compound & symmetry & case & method & remark & result \\
\hline
Y$_2$TaCrCuS$_5$ & P3m1 & - & ML-DFT-r2SCAN & - & shear modulus 43 GPa \\
melt-quenched amorphous Al$_2$O$_3$-ZrO$_2$-SiO$_2$ (40.8 mol% Al$_2$O$_3$ and 9.9 mol% SiO$_2$, balance ZrO$_2$) & - & - & ML-r²SCAN+rVV10 & a learned potential made the glass & Young's modulus 140 GPa \\
RhTe on a Si(100) substrate, with Ge segregated at the interface & - & - & ML-r²SCAN with HSE06 band edges & this method failed a lab check & electron barrier 0.6 eV \\
Sc$_{12}$In$_6$Co$_8$Pd & Cm & - & ML-DFT-PBEsol & - & predicted band gap 0.0 eV \\
La2Te4O11 & C2/c & - & ML-DFT-r2SCAN & without LO-TO splitting & highest zone-center phonon frequency 786 cm⁻¹ \\
melt-quenched amorphous La$_{0.63}$Zr$_{0.37}$O$_{0.76}$N$_{0.62}$ & - & - & ML-r²SCAN+rVV10 & a learned potential made the glass & density 5.9 g/cm³ \\
PtBi on an AlAs(110) substrate & - & - & ML-r²SCAN with HSE06 band edges & this method failed a lab check & electron barrier 1.0 eV \\
melt-quenched amorphous Al$_2$O$_3$-TeO$_2$ (34.7 mol% TeO$_2$, balance Al$_2$O$_3$) & - & - & ML-r²SCAN+rVV10 & a learned potential made the glass & formation energy -2.7 eV/atom \\
Cs$_4$CuAlTe$_4$ & I222 & - & ML-DFT-HSE06 & - & electronic permittivity 4.3 \\
BaZn15SnTe3S14 & R3m & at 300 K & ML-DFT-r2SCAN & - & isotopically pure lattice thermal conductivity 3 W/(m K) \\
ZrNbSi$_3$Se & Cmcm & - & ML-DFT-r2SCAN & - & predicted band gap 0.0 eV \\
ZrScAl & P-6m2 & - & ML-DFT-r2SCAN & - & shear modulus 59 GPa \\